Estimates from a network trained on simulations for materials that may not exist (not calculations):

the AgTa$_{0.75}$Nb$_{0.25}$O$_3$–lanthanum scandate heterointerface, strained to CaZr$_{0.5}$Hf$_{0.5}$O$_3$ (001) was studied in an ML model of a dielectric-dependent hybrid+SOC (remark: this method failed a lab check), where its CBM of the second layer relative to the first layer equals 2.68 eV.